Estimates for ideal, clean interfaces

When Pm-3m Ni3Si(111) on Pm-3m YPd3(111) is calculated with ML-r2SCAN+rVV10, the work of separation is 3.39 J/m².
When MoN (0001) with an Al (111) overlayer is calculated with ML-r2SCAN+rVV10 (remark: this method has passed no lab check, and failed one on pairs that react), the work of separation is 3.09 J/m².
When rhombohedral Cs2O (0001) covered by wolframite InNbO4 (010) is calculated with ML-r2SCAN+rVV10, the work of separation is 0.44 J/m².
When rhombohedral TlBiTe2 (10-14) covered by rhombohedral RbIO3 (11-20) is calculated with ML-r2SCAN+rVV10, the work of separation is 0.37 J/m².
When R3m BaTiO3(11-20) on Fm-3m SrF2(110) is calculated with ML-r2SCAN+rVV10, the work of separation is 0.91 J/m².
We ran ML-r2SCAN+rVV10 on cubic SrZrO3 (110) covered by cuprite Cu2O (110) and found that its work of separation is 1.78 J/m².
We ran ML-r2SCAN+rVV10 on trigonal TiS2 (0001) covered by cubic Mg2Ge (111) and found that its work of separation is 1.02 J/m².
We ran ML-r2SCAN+rVV10 on hexagonal Hf5Si3 (10-10) covered by rhombohedral Ni3S2 (01-12) and found that its work of separation is 4.13 J/m².
We ran ML-r2SCAN+rVV10 on fcc Rh (111) covered by monoclinic Ni3Sn4 (20-1) and found that its work of separation is 3.49 J/m².
When orthorhombic LaCrO3 (100) covered by cubic CaS (100) is calculated with ML-r2SCAN+rVV10, the work of separation is 0.94 J/m².
When ε-Cu15Si4 (110) covered by cubic V3Si (110) is calculated with ML-r2SCAN+rVV10, the work of separation is 4.69 J/m².
When rock-salt NiO (100) covered by tetragonal NbAs (103) is calculated with ML-r2SCAN+rVV10 (remark: this method failed a lab check: work of separation), the work of separation is 1.15 J/m².
When tetragonal ZnGa2Te4 (100) covered by tetragonal WO3 (001) is calculated with ML-r2SCAN+rVV10, the work of separation is 0.24 J/m².
We ran ML-r2SCAN+rVV10 on P42/mnm CrO2(100) on P63/mmc SrCuAs(10-10) (remark: this method failed a lab check: work of separation) and found that its work of separation is 1.53 J/m².
When stannite Cu2CdGeTe4 (110) covered by B27-TiB (001) is calculated with ML-r2SCAN+rVV10 (remark: this method failed a lab check: work of separation), the work of separation is 2.74 J/m².
When Sr-terminated SrZrO3 (010) with an Os (0001) overlayer is calculated with ML-r2SCAN+rVV10 (remark: this method failed a lab check: a work of adhesion's change between two substrates), the work of separation is 0.99 J/m².
We ran ML-r2SCAN+rVV10 on rhombohedral ZnSnF6 (01-12) covered by tetragonal XeIF7 (001) and found that its work of separation is 0.22 J/m².
When hexagonal Mg (0001) covered by cubic La (100) is calculated with ML-r2SCAN+rVV10, the work of separation is 1.44 J/m².
When C15 ZrW2 (111) covered by hexagonal Pt2Si3 (0001) is calculated with ML-r2SCAN+rVV10, the work of separation is 4.46 J/m².
When P63/mmc SrIn2P2(0001) on Fm-3m Cs2PtCl6(111) is calculated with ML-r2SCAN+rVV10, the work of separation is 0.7 J/m².
When β-Ba2TiO4 (001) covered by orthorhombic CuSbS2 (001) is calculated with ML-r2SCAN+rVV10, the work of separation is 0.73 J/m².
When body-centered tetragonal In (001) covered by hexagonal Ti (10-10) is calculated with ML-r2SCAN+rVV10, the work of separation is 3 J/m².
When fcc Rh (100) covered by TiSi2 (010) (Fddd) is calculated with ML-r2SCAN+rVV10, the work of separation is 5.13 J/m².
We ran ML-r2SCAN+rVV10 on cubic V3Ge (100) covered by fcc Rh (100) and found that its work of separation is 5.58 J/m².
We ran ML-r2SCAN+rVV10 on RuB2 (110) with a Rh (111) overlayer (remark: this method has passed no lab check, and failed one on pairs that react) and found that its work of separation is 4.53 J/m².
We ran ML-r2SCAN+rVV10 on orthorhombic CsPbBr3 (010) covered by tetragonal AlInP2 (112) [zincblende (110)] and found that its work of separation is 0.65 J/m².
When tetragonal BaTe3 (101) covered by orthorhombic BaCl2 (001) is calculated with ML-r2SCAN+rVV10, the work of separation is 0.51 J/m².
When hexagonal NbB2 (0001) covered by cubic HfW2 (111) is calculated with ML-r2SCAN+rVV10, the work of separation is 7.44 J/m².
We ran ML-r2SCAN+rVV10 on Pnma PtSi(100) on I4/mmm WSi2(110) and found that its work of separation is 2.95 J/m².
When Cmcm ScSi(010) on Pm-3m Ba3SnO(111) is calculated with ML-r2SCAN+rVV10, the work of separation is 1.39 J/m².
When tetragonal WB (001) covered by C15 MgCu2 (100) is calculated with ML-r2SCAN+rVV10, the work of separation is 3.24 J/m².
When tetragonal MnAl (001) covered by ε-Cu15Si4 (100) is calculated with ML-r2SCAN+rVV10, the work of separation is 3.5 J/m².